Machine-learned estimates follow: all values approximate what the named method would give, and none is a calculation or measurement. Some random noise has been added.

The relaxed work of separation that ML-predicted DFT-r2SCAN assigns to a layer of Ni(001) on a substrate of PtCoO2(01-12) with sulfur at an areal density of 13.8 nm^-2 sandwiched between them (remark: not checked against measurements) is 0.68 J/m^2.
For a system consisting of the Ba-Li pair (Ba_Si–Li_i) in zinc-blende SiGe (ordered arrangement of the alloy atoms), the ML-predicted DFT-HSE06 E_bind (neutral defects, positive if bound) is about 1.5 eV.
For the titanium–bismuth complex (Tiᵢ–Bi_{C}) in cubic diamond (C), the ML-predicted DFT-HSE06 binding energy (positive if they attract) (between neutral defects) is 2.0 eV.
For the amorphous Hf0.5Zr0.5O1.45N0.36/Si(001) heterointerface hosting the aluminum interstitial (remark: an idealized interface; a learned potential made the glass), the minimum segregation energy (interface minus semiconductor interior, at the most favourable site) at the ML-predicted DFT-r2SCAN level of theory is about -3.8 eV.
Here the E_b (isolated defects minus complex) for neutral pair from neutral constituents for Oᵢ-Cr(W) in 2H-WSe₂ is given by ML-predicted DFT-HSE06 as 0.6 eV.
Evaluating the relaxed work of adhesion for an overlayer of Au(111) on Ti-terminated PbTiO3(100) with 4.6 nitrogen atoms per square nanometre at the buried interface (remark: not checked against measurements) with ML-predicted DFT-r2SCAN gives 0.2 J/m^2.
When a pair made of B substituting for Ge and Nb substituting for Ge in zincblende Si0.5Ge0.5 (chemically ordered alloy) is treated with ML-predicted DFT-HSE06, the binding energy of the complex (energy released on pairing) for neutral defects is 1.4 eV.
For Cu(111) in contact with Si-terminated La2SiO5(010) across an interface containing an amount of silicon equivalent to 3/4 ML (remark: this method failed a lab check: a work of adhesion's change between two substrates), we find the ML-predicted r²SCAN+rVV10 interfacial work of separation (both surfaces relaxed, impurity retained by the one that binds it more strongly) to be 0.9 J/m^2.
What does ML-predicted r²SCAN+rVV10 give for the work of separation (relaxed separated slabs minus the joined interface, per unit area, with the impurity on its preferred side) of Ru(0001)/Ta2O5(100) with nitrogen at an areal density of 6.2 nm^-2 between film and substrate (remark: this method failed a lab check: a work of adhesion's change between two substrates)? 1.19 J/m^2.
Density functional theory with ML-predicted DFT-HSE06 puts the Eb (energy released on pairing) for neutral defects for a defect pair of tungsten in an interstitial position and a substitutional scandium impurity at the silicon site (W_i–Sc_Si) in zinc-blende SiGe (F-43m, modeled as an ordered alloy) at 1.83 eV.
For the interface between TiAl(101) and Ti-terminated Ti5Si3(0001) containing 7.3e14 sulfur atoms per square centimetre (remark: this method has passed no lab check, and failed one on pairs that react), the work of separation (relaxed, with the impurity staying on whichever surface gives the lower energy) at the ML-predicted r²SCAN+rVV10 level of theory is 1.9 J/m^2.
